A fitted model's guesses for materials that may not exist (not first-principles results)

[ML-HSE06+SOC] junction between Ga0.5In0.5As and In0.375Al0.5Ga0.125As, pseudomorphic on InAs(001) (remark: this method failed a lab check): ΔE_c (In0.375Al0.5Ga0.125As relative to In0.5Ga0.5As) = 0.5 eV
[ML-r2SCAN+rVV10] glassy Zr0.77Zn0.15Nb0.04Te0.04O1.87 (remark: a learned potential made the glass): tensile modulus = 128 GPa
[ML-HSE06+SOC] GaAs0.875P0.125/In0.1875Al0.8125As0.3125P0.6875 on Ge(110) (remark: this method failed a lab check): ΔE_v (GaAs0.875P0.125 relative to In0.1875Al0.8125As0.3125P0.6875) = 0.7 eV
[an ML model of the study of a defect (r2SCAN+rVV10, against HSE06's band edges)] germanium phosphide [C2/m, no. 12], Ni_i (remark: further charges may be stable): energy of formation of the defect with the Fermi energy at the gap centre, in the growth limit that favours it = 1.4 eV
[ML-r2SCAN meta-GGA] NaK16Hg6RuSi8O32 [C2]: predicted band gap E_g = 1.0 eV
[ML-r2SCAN+D3] glassy As0.18Sb0.15Te0.67 (remark: a learned potential made the glass): per-atom formation energy = 0.1 eV per atom
[ML-r2SCAN meta-GGA] glassy Al0.46Si0.42Hf0.12O1.77 (remark: a learned potential made the glass): static relative permittivity = 7.0
[ML-r2SCAN+rVV10] NbBr3Cl [C2/m]: predicted band gap E_g = 1.1 eV
[ML-r2SCAN meta-GGA] K4B9S9(100) surface [P-1, no. 2], from the bulk band edges: VBM depth below vacuum = 4.9 eV
[ML-r2SCAN+rVV10] glassy Al0.81Si0.15Ga0.04O1.575 (remark: a learned potential made the glass): energy of formation ΔE_f = -3.1 eV per atom
[ML-r2SCAN meta-GGA] GaScO3 [C2/c, no. 15]: bulk modulus = 167 GPa
[ML-r2SCAN meta-GGA] AlInCu2Se2S2 [P1, no. 1], In–Se antisite pair, charge: 0: energy cost of swapping two nearby atoms = 3.4 eV
[ML-HSE06 hybrid DFT] strontium metasilicate(100) surface [Pnma, no. 62], from the bulk band edges: VBM depth below vacuum = 7.6 eV
[ML-r2SCAN meta-GGA] Al6Ir5(001) surface [Immm, no. 71]: Cl adsorption energy (r2SCAN) = -1.4 eV
[ML-r2SCAN meta-GGA] MgFe8Nb2Ta [P3m1, no. 156]: shear modulus of elasticity = 88 GPa
[ML-r2SCAN meta-GGA] Ca4NTe3 [Cmmm, no. 65]: heat of formation = -1.5 eV per atom
[ML-r2SCAN meta-GGA] amorphous H76Al16Ba8 oxide (remark: a learned potential made the glass): static relative permittivity = 7.1
[ML-r2SCAN with HSE06 band edges] Ba3Al2As4 [C2/c], As on Al's site, in the growth that favours it most (remark: further charges may be stable): E_form (E_F at midgap) = 1.0 eV
[ML-r2SCAN meta-GGA] TiLuO3Cl(20-3) surface [C2/m, no. 12], from the bulk band edges: VBM depth below vacuum = 7.7 eV
[ML-r2SCAN meta-GGA] Si26BC24N [Pm, no. 6]: shear modulus of elasticity = 196 GPa
[ML-r2SCAN meta-GGA] TiRuIrGa [F-43m] (remark: without LO-TO splitting): highest Γ-point phonon frequency = 251 cm⁻¹
[ML-HSE06 hybrid DFT] Sn7TiO16 [Immm, no. 71], N_O (remark: further charges may be stable): ε(−/0) − E_v = 2.2 eV
[ML-r2SCAN+rVV10 with HSE06 band edges] P41212 Ti5Si4(001) on I4/mmm Ba4Sb2O(001) (remark: this method failed a lab check): n-type Schottky barrier = 0.3 eV
[ML-HSE06 hybrid DFT] YInS3 [R-3], (31-42) surface, from the bulk band edges: VBM depth below vacuum = 6.9 eV
[ML-r2SCAN meta-GGA] FeScHgSiO6(101) surface [C2, no. 5]: VBM depth below vacuum = 6.3 eV
[ML-r2SCAN meta-GGA] NiAl deposited on Si (001): interfacial energy γ = 1.1 J m⁻²
[ML-r2SCAN+rVV10] ordered CdTe0.8S0.2 [Imm2, no. 44]: bulk modulus = 45 GPa
[ML-HSE06+SOC] junction between Ga0.5In0.5P and In0.25Ga0.75As0.6875P0.3125, pseudomorphic on GaAs(001) (remark: this method failed a lab check): ΔE_v (In0.5Ga0.5P relative to In0.25Ga0.75As0.6875P0.3125) = -0.4 eV
[an ML model of the study of a defect (r2SCAN, against HSE06's band edges)] Na3Sb2VO6 [Cmcm], interstitial H (remark: further charges may be stable): energy of formation of the defect with the Fermi energy at the gap centre, in the growth limit that favours it = 1.3 eV
[ML-r2SCAN+rVV10] In(101) on IrO2(101) (rutile structure) (remark: this method failed a lab check): work of interfacial separation per unit area = 2.1 J m⁻²
[ML-DFT (PBEsol)] MnMoSc2 [Fm-3m, no. 225]: predicted band gap E_g = 0.0 eV
[ML-r2SCAN with HSE06 band edges] barium digermanate [Cmce, no. 64], N_O (remark: further charges may be stable): ε(−/0) − E_v = 1.8 eV